Surrogate-model predictions

* cubic Sr3BiN(110)/monoclinic SrBi2O4(100) interface: surrogate r²SCAN+rVV10 W_sep 0.54 J m-2
* tetragonal PdS(110)/cubic MgSe2(110) interface: surrogate r²SCAN+rVV10 W_sep 0.7 J m-2
* tetragonal VNi3(101)/cubic VFeSb(100) interface: surrogate r²SCAN+rVV10 (remark: this method failed a lab check: work of separation) W_sep 4.11 J m-2
* hexagonal YCu5(0001)/cubic ZnTe(111)A interface: surrogate r²SCAN+rVV10 (remark: this method failed a lab check: work of separation) W_sep 1.66 J m-2
* orthorhombic SrSn(001)/cubic MgAu(110) interface: surrogate r²SCAN+rVV10 W_sep 1.28 J m-2
* hexagonal WS2(0001)/rhombohedral ZnGeO3(0001) interface: surrogate r²SCAN+rVV10 W_sep 0.45 J m-2
* cubic Yb(110)/orthorhombic Y3Ge5(001) interface: surrogate r²SCAN+rVV10 W_sep 2.19 J m-2
* GaSe(0001) (P-6m2)/orthorhombic ThSe2(100) interface: surrogate r²SCAN+rVV10 W_sep 0.18 J m-2
* P213 RhSi(111) on P63/mmc MoS2(0001): surrogate r²SCAN+rVV10 (remark: this method failed a lab check: work of separation) W_sep 1.27 J m-2
* Pm-3m VTc(110) on R-3m AgScO2(01-12): surrogate r²SCAN+rVV10 (remark: this method failed a lab check: work of separation) W_sep 2.41 J m-2
* cubic HoMg(110)/tetragonal TiSb2(112) interface: surrogate r²SCAN+rVV10 W_sep 2.24 J m-2
* hexagonal Ni3N(0001)/cubic Nb(110) interface: surrogate r²SCAN+rVV10 W_sep 5.44 J m-2
* cubic GaN(111)A/tetragonal HfO2(101) interface: surrogate r²SCAN+rVV10 W_sep 2.18 J m-2
* orthorhombic MgTe2O5(001)/cubic AlSb(110) interface: surrogate r²SCAN+rVV10 W_sep 0.64 J m-2
* P4/mbm Nb3Si2(100) on P-31c Ti6O(10-10): surrogate r²SCAN+rVV10 W_sep 4.31 J m-2
* cubic Li(100)/orthorhombic Cr3C(011) interface: surrogate r²SCAN+rVV10 W_sep 2.5 J m-2
* trigonal Ti6O(0001)/tetragonal HfO2(001) interface: surrogate r²SCAN+rVV10 (remark: this method failed a lab check: work of separation) W_sep 3.17 J m-2
* R3m MoS2(0001) on F-43m CdTe(111)A: surrogate r²SCAN+rVV10 W_sep 0.28 J m-2
* hexagonal TiB2(0001)/orthorhombic Ag3Sn(100) interface: surrogate r²SCAN+rVV10 W_sep 3.6 J m-2
* tetragonal V5Si3(100)/cubic Ir(111) interface: surrogate r²SCAN+rVV10 W_sep 5.61 J m-2
* SiO2(001) (I-42d)/trigonal Pr2O2S(0001) interface: surrogate r²SCAN+rVV10 W_sep 2.28 J m-2
* Tl(0001)/wolframite-type InTaO4(010) interface: surrogate r²SCAN+rVV10 (remark: this method failed a lab check: a work of adhesion's change between two substrates) W_sep 0.71 J m-2
* orthorhombic TlF(100)/orthorhombic RuAl2(101) interface: surrogate r²SCAN+rVV10 W_sep 0.62 J m-2
* cubic Au(100)/monoclinic Gd3BiO3(20-1) interface: surrogate r²SCAN+rVV10 (remark: this method failed a lab check: work of separation) W_sep 2.18 J m-2
* cubic Cu3NbS4(100)/orthorhombic CaTiO3(010) interface: surrogate r²SCAN+rVV10 W_sep 1.01 J m-2
* Ir(111)/Mo-terminated cubic perovskite-type SrMoO3(001) interface: surrogate r²SCAN+rVV10 (remark: this method has passed no lab check, and failed one on pairs that react) W_sep 2.8 J m-2
* hexagonal MoP(10-11)/monoclinic TiO(201) interface: surrogate r²SCAN+rVV10 W_sep 2.75 J m-2
* hexagonal Mg(10-11)/orthorhombic Ca3VN3(010) interface: surrogate r²SCAN+rVV10 (remark: this method failed a lab check: work of separation) W_sep 0.84 J m-2
* orthorhombic V2C(110)/cubic Ag(110) interface: surrogate r²SCAN+rVV10 W_sep 3.48 J m-2
* cubic La2Hf2O7(110)/orthorhombic Zn2SnO4(100) [spinel (110)] interface: surrogate r²SCAN+rVV10 W_sep 1.09 J m-2
* cubic InP(110)/tetragonal ThOS(001) interface: surrogate r²SCAN+rVV10 W_sep 0.65 J m-2
* P63/mmc Ti2GaN(0001) on I-42m Zr3GeO8(101): surrogate r²SCAN+rVV10 (remark: this method failed a lab check: work of separation) W_sep 3.35 J m-2